Estimates for ideal, clean interfaces

Q: What does estimated r2SCAN+rVV10 give for a film of cubic Mo(110) on cubic PrHg(100)?
A: The work of separation is 3.1 J/m².

Q: What does estimated r2SCAN+rVV10 give for a film of hexagonal Si₃N₄(10-10) on hexagonal BaAgP(0001)?
A: The work of separation is 1.4 J/m².

Q: What does estimated r2SCAN+rVV10 give for Fm-3m HfN(100) on Pm-3m VIr3(110)?
A: The work of separation is 3.7 J/m².

Q: What does estimated r2SCAN+rVV10 give for a film of hexagonal AlTi₄N₃(0001) on cubic BaMoO₃(111)?
A: The work of separation is 3.2 J/m².

Task: estimate the estimated r2SCAN+rVV10 result for a film of cubic YMg(100) on tetragonal SrNb₄O₆(001).
Answer: work of separation 2.1 J/m²

Task: estimate the estimated r2SCAN+rVV10 result for a film of tetragonal CuInTe₂(110) on cubic Mg₂Ge(110).
Answer: work of separation 1.4 J/m²

Task: estimate the estimated r2SCAN+rVV10 result for a film of tetragonal MnIr(101) on orthorhombic Mo₂C(010).
Answer: work of separation 4.3 J/m²

Task: estimate the estimated r2SCAN+rVV10 result for a film of hexagonal Cd(0001) on hexagonal Lu(0001).
Answer: work of separation 2.2 J/m²

Q: What does estimated r2SCAN+rVV10 give for a film of tetragonal CoPt(001) on tetragonal CoSn₂(110)?
A: The work of separation is 3.2 J/m².

Task: estimate the estimated r2SCAN+rVV10 result for P4/nmm LaOF(100) on P31c Ge3N4(10-10).
Answer: work of separation 2 J/m²

Task: estimate the estimated r2SCAN+rVV10 result for a film of tetragonal OsAl₂(001) on trigonal HfS₂(0001).
Answer: work of separation 1.2 J/m²

Q: What does estimated r2SCAN+rVV10 give for a film of cubic Co(100) on tetragonal Gd₂BiO₂(101)?
A: The work of separation is 1.9 J/m².

Q: What does estimated r2SCAN+rVV10 give for a film of hexagonal TiB₂(0001) on hexagonal ScAl₃C₃(0001) (remark: this method failed a lab check: work of separation)?
A: The work of separation is 2.2 J/m².

Q: What does estimated r2SCAN+rVV10 give for a film of cubic CuAu₃(100) on hexagonal Tc(10-10)?
A: The work of separation is 3.9 J/m².

Q: What does estimated r2SCAN+rVV10 give for Cmce Ga(100) on R-3m Sb(01-15)?
A: The work of separation is 0.7 J/m².

Q: What does estimated r2SCAN+rVV10 give for P63/mcm Ti5Si3(10-10) on Fd-3m MgSc2S4(110) (remark: this method failed a lab check: work of separation)?
A: The work of separation is 2.3 J/m².